Values estimated by a neural network for real and hypothetical materials (not first-principles results).

Sc<sub>6</sub>PtGa<sub>2</sub> (Immm)
functional: ML-DFT (r2SCAN)
estimated VBM–CBM gap: 0.00 eV

Sr<sub>2</sub>Mn<sub>3</sub>Ga<sub>9</sub> (C2/c)
functional: ML-DFT (r2SCAN)
estimated VBM–CBM gap: 0.00 eV

Rb2SrAu4 (I-42d)
functional: ML-DFT (r2SCAN)
estimated VBM–CBM gap: 0.43 eV

La3Y3SbAs2Ru2Rh (P-6m2)
functional: ML-DFT (r2SCAN)
estimated VBM–CBM gap: 0.00 eV